crystal & symmetry & functional & imaginary part of the dielectric constant at a wavelength of 633 nm \\
\hline
Fe12CuPtRh4 & P-3m1 & ML-DFT (r2SCAN) & 22 \\